Estimates, from a fitted model

For each compound: ML-estimated thermal conductivity κ [W m⁻¹ K⁻¹]; ML-estimated shear modulus [GPa]
PbAg2Se2: 0.37 16
Ca5In2Bi6 (Pbam): 10 18
La7Al5Sn4O26: 2.9 76
Lu2MoO6: 3.1 59
EuBi2Sb4BrO10: 1.6 28
Li2FeDyF8: 2.5 33
Ti0.5565Si3N3.1535O0.22: 14 110
Zn2(OAg)3Cl: 1.3 18
Sb4Se3: 0.9 20
CuSm0.57Sn1.43S4: 1.0 30
PbO0.4S0.6: 1.4 23
Sc2Se3: 2.9 34
V4Sb3: 3.7 43
Tc2Si3: 18 130
Ba2BiAlS5: 0.60 22
MgIn2Te4: 1.4 13